Estimates, from a fitted model

ML-estimated fundamental gap [eV]:
HgCs2SnSe4 2.1
Ca(LaO2)2 5.2
NdEuO3 3.6
Al6SbN5 2.7
LaSe0.15S1.85 2.4
Zn0.97Hg0.03Se 2.4
CsMgI2.9Cl0.1 4.8
Zn2GaCuSe4 1.8
Cu1.4Bi0.6O 1.2
Cu2NiSn0.92Fe0.08Se4 1.1
CsTb9Cd4S18 2.4
Nd0.8La0.2TeCl 1.6
Li2EuSiS4 (I-42m, #121) 2.7
Na2CaH4 4.9
AgAs2CdDy 0.60
Ta2Cs3CuSe12 1.3